Estimates, from a fitted model

ML-estimated elastic constant C44 [GPa]
Ca2Al9Ni7Sn3 59
SrZn 14.7
cobalt(I) chloride 10.3
Au0.9Cu0.1 45.6
Na2In 11.1
BeSb3 28.9
Cd2Si 33.2
SrZn2I6 5.9